# Surrogate-model predictions

| formula | symmetry | case | method | formation energy E$_{f}$ [eV] |
|---|---|---|---|---|
| rhombohedral Ti$_{25}$Pt$_{27}$Mg$_{26}$ | R3, No. 146 | neutral V$_\text{Ti}$ center, Ti-rich | ML-r2SCAN meta-GGA | 0.92 |
| monoclinic La$_{4}$PtAu | P2$_{1}$/m, No. 11 | neutral V$_\text{Au}$ center, Au-rich | ML-r2SCAN meta-GGA | 2.24 |
| monoclinic Zr$_{4}$PTe$_{5}$ | C2/m, No. 12 | neutral V$_\text{P}$ center, P-rich | ML-r2SCAN meta-GGA | 4.31 |
| cubic HfAu$_{2}$Zn | Fm$\bar{3}$m, No. 225 | neutral V$_\text{Zn}$ center, Zn-rich | ML-r2SCAN meta-GGA | 1.07 |
| monoclinic SrAl$_{4}$O$_{7}$ | P2$_{1}$/c, No. 14 | neutral V$_\text{O}$ center, O-rich | ML-r2SCAN meta-GGA | 6.33 |
| monoclinic ScTi$_{4}$N$_{6}$ | C2/m, No. 12 | neutral V$_\text{N}$ center, N-rich | ML-r2SCAN meta-GGA | 2.64 |
| rhombohedral Cu$_{2}$Co$_{2}$NiRuSn$_{2}$ | R3m, No. 160 | neutral V$_\text{Co}$ center, Co-rich | ML-r2SCAN meta-GGA | -0.14 |
| monoclinic Ba$_{4}$Cr$_{2}$Sn$_{5}$Ge$_{3}$ | P2/m, No. 10 | neutral V$_\text{Ge}$ center, Ge-rich | ML-r2SCAN meta-GGA | 1.17 |
| tetragonal Ag$_{2}$ZnSnTe$_{4}$ | I$\bar{4}$2m, No. 121 | neutral V$_\text{Te}$ center, Te-rich | ML-r2SCAN+rVV10 | 1.53 |
| MgZnP4 | P6322 | neutral P vacancy, P-rich | ML-r2SCAN meta-GGA | 1.87 |
| tetragonal Ag$_{2}$BeSnS$_{4}$ | P$\bar{4}$2m, No. 111 | neutral V$_\text{S}$ center, S-rich | ML-r2SCAN meta-GGA | 1.29 |
| monoclinic Nb$_{3}$CTe$_{3}$ | P2$_{1}$/m, No. 11 | neutral V$_\text{Te}$ center, Te-rich | ML-r2SCAN meta-GGA | 2.23 |